Approximate values from a learned model for possibly hypothetical materials (not calculations).

When the manganese titanium vanadium oxide MnTiV4O14 (P-1, No. 2) is calculated with ML-r2SCAN+U, the hole effective mass along the c axis is 7.8 m₀.
We ran ML-r²SCAN on HZn3 (Pm-3m) and found that its interband contribution to ε2 at 0.5 eV is 29.9.
When the manganese tantalum sulfide Mn2TaS6 (C2/m, No. 12) is calculated with ML-r2SCAN+rVV10, the mass density is 4.57 g/cm³.
When Ca3Mg3Sc2Al4Ga4 (I4/mmm, No. 139) is calculated with ML-r²SCAN, the interband contribution to ε2 at 1.5 eV is 30.1.